These calculated values have been blurred a little, so none is exact.

Within the approximate DFT (r2SCAN) approximation, the peak energy of the highest guest-atom jump for migration of the Sc_Al–V_Al pair in corundum Al2O3 (q=-3) takes the value about 2.17 eV.
Approximate DFT (r2SCAN) | migration of the Hf_Al–V_Al pair in wurtzite AlN (q=-2) | peak energy of the highest guest-atom jump | about 1.92 eV
[approximate hybrid DFT (HSE06)] The peak energy of the highest guest-atom jump for migration of the F_O–V_O pair in rhombohedral LiTaO3 (q=+1) is 1.94 eV.
For Pd migration by the vacancy mechanism in Ta (Im-3m, bcc, on Ta's site, paired with a vacancy of Ta), the approximate DFT (r2SCAN) peak energy of the highest guest-atom jump is about 1.1 eV.
In the case of Zn migration by the vacancy mechanism in W (Im-3m, bcc, on W's site, paired with a vacancy of W), the peak energy of the highest guest-atom jump from approximate DFT (r2SCAN) is about 0.73 eV.
Question: For Zn migration by the vacancy mechanism in La2O3 (P-3m1, hexagonal, on La's site, paired with a vacancy of La, charge -4) (remark: The guest and the vacancy have formal charges of one sign, so they may repel, and be kept together only by the definition), what is the peak energy of the highest guest-atom jump in approximate hybrid DFT (HSE06)? Answer: 0.87 eV.
Evaluating the peak energy of the highest guest-atom jump for migration of the Al_Rh–V_Rh pair in fcc Rh with approximate DFT (r2SCAN) gives 0.58 eV.
If approximate hybrid DFT (HSE06) is used for migration of the Sc_Hf–V_Hf pair in monoclinic HfO2 (q=-5) (remark: The guest and the vacancy have formal charges of one sign, so they may repel, and be kept together only by the definition), the resulting peak energy of the highest guest-atom jump is about 2.60 eV.
For reference, the approximate DFT (r2SCAN) peak energy of the highest guest-atom jump for migration of the Ca_Al–V_Al pair in corundum Al2O3 (q=-4) (remark: 2 of the search's elastic bands or relaxations gave no result, which could hide a lower path; The guest and the vacancy have formal charges of one sign, so they may repel, and be kept together only by the definition) is about 2.5 eV.
Next is migration of the Pd_Co–V_Co pair in fluorite-type CoSi2, where approximate DFT (r2SCAN) puts the peak energy of the highest guest-atom jump at about 2.45 eV.
When migration of the Mg_Ni–V_Ni pair in fcc Ni is treated with approximate DFT (r2SCAN), the peak energy of the highest guest-atom jump is 0.8 eV.
Approximate hybrid DFT (HSE06) puts the peak energy of the highest guest-atom jump for migration of the N_O–V_O pair in bixbyite Y2O3 (q=+1) at 1.28 eV.
The approximate DFT (r2SCAN) prediction for the peak energy of the highest guest-atom jump of migration of the Al_B–V_B pair in zinc-blende BAs (q=-3) (remark: The r2SCAN search in 216 sites also met a path whose top is at only about 3.4 eV) is 1.8 eV.
For migration of the N_C–V_C pair in 3C-SiC (q=+2, unpaired electrons: 1), the approximate DFT (r2SCAN) peak energy of the highest guest-atom jump is 3.94 eV.
